Machine-learning estimates, not calculations

formula, method, work of separation (WoS) [J/m2]
trigonal BaMg₂P₂(0001) covered by cubic SrCl₂(111), ML-predicted r2SCAN+rVV10, 0.32
cubic Rb₂O(110) covered by orthorhombic LaLuO₃(100), ML-predicted r2SCAN+rVV10, 1.08
cubic GaSb(100) covered by tetragonal CdGeAs₂(101), ML-predicted r2SCAN+rVV10, 0.81
P-3m1 Sb2Te(0001) on Pm-3n Nb3Te(100), ML-predicted r2SCAN+rVV10, 2.16
rhombohedral PdCoO₂(011̄5) covered by tetragonal In(001), ML-predicted r2SCAN+rVV10, 2.57
monoclinic TaSe₃(102̄) covered by cubic PdGa(100), ML-predicted r2SCAN+rVV10, 0.91
tetragonal YB₄(100) covered by cubic PtAl(111), ML-predicted r2SCAN+rVV10, 3.32
monoclinic Nb₂Se(100) covered by cubic NiMnSb(110), ML-predicted r2SCAN+rVV10, 1.84